To the reader: each result here is what a machine-learned model estimates the named functional would give, not a calculation or measurement. Some random noise has been added.

For an interstitial Li atom at the interface of amorphous Zr0.9Al0.1O1.95 on Si(001) (remark: an idealized interface; a learned potential made the glass), the dopant segregation energy at the surrogate r2SCAN level of theory is -1.3 eV.
Surrogate HSE06 | the nearest-neighbour configuration of a substitutional Na atom and an interstitial Pt atom in silicon (remark: all defects neutral) | pairwise binding energy | 3.1 eV
This section concerns a pair of adjacent defects in Si comprising the Bi-on-Si substitution and Au on a host lattice site, whose binding energy (neutral pair relative to its separate neutral parts, positive if bound) in surrogate HSE06 is 1.4 eV.
Going by surrogate r2SCAN+rVV10, the relaxed interfacial work of separation for Ir(111) on Ti-ended 211 MAX-type Ti2AlN(0001) with 3.7 atoms/nm² of B trapped beneath the film (remark: this method has passed no lab check, and failed one on pairs that react) should be 6.2 J/m².
The predicted relaxed work of adhesion for the Ag(111)-on-Pd2Si(11-21) (Fe2P structure) interface carrying 5.6e14 atoms/cm² of B (remark: this method has passed no lab check, and failed one on pairs that react), using surrogate r2SCAN+rVV10, is about 2.1 J/m2.
With surrogate r2SCAN+rVV10, the relaxed film-substrate work of separation for Ti(0001) on rock salt-type HfC(001) with P at a dose of 1.2e15 cm^-2 trapped beneath the film (remark: this method has passed no lab check, and failed one on pairs that react) is 1.8 J/m².
The predicted association energy (energy released on pairing, with all species neutral) for a single Cu interstitial trapped at a vacancy in silicon, using surrogate HSE06, is 3.34 eV.
In the surrogate r2SCAN description of substitutional N at the boundary between Ge(001) and a film of TiSi2 (remark: an idealized interface), the interfacial segregation energy is -1.78 eV.
The surrogate r2SCAN work of separation after relaxation for Sb(0001) on Mo-ended cubic perovskite-type SrMoO3(001) with O at a coverage of 0.43 ML where the two meet (remark: not checked against measurements) is about 0.4 J/m2.
Method: surrogate r2SCAN; property: relaxed film-substrate work of separation; structure: Ni(111) bonded to KTaO3(110) (cubic perovskite structure) with 13.4 atoms/nm² of B in between (remark: not checked against measurements); value: 1.4 J/m2.
Estimated total neutral-cluster binding energy for a dopant-vacancy complex of composition Si4V in Ge (Fd-3m) (surrogate HSE06): 0.4 eV.
Based on surrogate HSE06, the pair stabilization energy (energy saved by combining two neutral defects into a neutral complex) for a pair of adjacent defects in Si comprising W substituting for Si and substitutional O is estimated at about 2.4 eV.
